Estimated by a model fitted to DFT

We ran ML-HSE06 on a pair made of Mg replacing Zr and W replacing Zr (Mg_Zr–W_Zr) in baddeleyite (zirconium(IV) oxide) (remark: shallow levels aren't counted) and found that its (2+/0) level relative to the valence band maximum is 0.98 eV.
We ran ML-estimated HSE06 on interstitial F next to interstitial Ni in alpha-Al2O3 in R-3c (remark: shallow levels aren't counted) and found that its (2+/+) level relative to the valence band maximum is 1.39 eV.
When a pair made of W replacing Hf and H in an interstitial position (W_Hf–Hᵢ) in ferroelectric orthorhombic hafnium(IV) oxide is calculated with estimated HSE06 (remark: shallow levels aren't counted), the (+/0) level relative to the valence band maximum is 3.82 eV.
We ran ML-estimated HSE06 on a pair made of Sc replacing Si and Zn replacing Si (Sc_Si–Zn_Si) in 4H-carborundum in No. 186 (remark: shallow levels aren't counted) and found that its (2−/3−) level relative to the valence band maximum is 1.85 eV.
When a pair made of Sb replacing Al and Sn replacing Al (Sb_Al–Sn_Al) in wurtzite aluminium nitride in No. 186 is calculated with surrogate HSE06 (remark: shallow levels aren't counted), the (−/2−) level relative to the valence band maximum is 5.55 eV.